Throughout this document, values are a machine-learned model's estimates of what the named functional would produce, not calculations or measurements. Some random noise has been added.

In this work, the capture energy (drop in energy on adding one neutral interstitial to the neutral cluster) for a single Zn interstitial attached to a cluster of two B substituted next to a vacancy in diamond-cubic Ge (Fd-3m) at the surrogate HSE06 level is 4.6 eV.
The table lists the surrogate HSE06 association energy for neutral pair from neutral constituents (energy released on pairing) for Zn on Ge's site next to interstitial Zr in zinc-blende SiGe (F-43m, an ordered alloy) as about 2.0 eV.
Modelling a complex of one vacancy and two Zn and one Be on adjoining lattice sites in α-Ge with surrogate HSE06, one finds that the total neutral-cluster binding energy is 2.43 eV.
Surrogate HSE06 puts the total binding energy (neutral cluster relative to all its separate neutral parts, positive if bound) for the vacancy-dopant cluster Zn2GaV in Ge at 2.5 eV.
If surrogate HSE06 is used for the aluminum-copper pair (Al_{Ge}–Cu_{i}) in diamond-cubic germanium, the resulting binding energy of the complex (neutral defects, isolated defects minus complex) is 1.4 eV.
In surrogate HSE06, the interstitial trapping energy (energy before capture minus energy after, neutral charge states throughout) associated with the complex formed when interstitial Pt joins a dopant-vacancy complex of composition ZnV in α-germanium is 3.7 eV.
Estimated attachment energy (one extra neutral interstitial joining a neutral cluster, positive if bound) for the defect in Si made by adding the B interstitial to a single Be3V defect (surrogate HSE06): 3.00 eV.
The surrogate HSE06 number for the complex binding energy (neutral defects, positive if bound) of a defect pair of substitutional gold on the germanium site and a nickel interstitial defect (Au$_{Ge}$–Ni$_{i}$) in zinc-blende Si$_{0.5}$Ge$_{0.5}$ (an ordered alloy) is 1.12 eV.
The entry for a nearest-neighbor In(Si)–Mn(i) pair in diamond cubic silicon records the surrogate HSE06 association energy (positive = bound) for neutral pair from neutral constituents as about 1.6 eV.
The table lists the surrogate HSE06 binding energy (positive if they attract) (between neutral defects) for a cadmium-for-germanium substitution complexed with chromium at an interstitial site in zinc-blende SiGe (F4̄3m, cubic, an ordered alloy) as 1.6 eV.
Property: sequential binding energy (energy with which the preformed neutral cluster holds one further neutral interstitial); system: a complex of one vacancy and three In on adjoining lattice sites in diamond-cubic Ge (Fd-3m) after capturing the Ti_i defect; surrogate HSE06 value: 1.86 eV.
For Be on Ge's site next to interstitial Zn in zinc-blende SiGe (F-43m, an ordered alloy), the E_bind (isolated defects minus complex) for neutral defects at the surrogate HSE06 level of theory is 2.10 eV.
We consider the Zn_i–Nb_Ge pair in Ge, for which the surrogate HSE06 binding energy (positive if they attract) (between neutral defects) is about 1.4 eV.
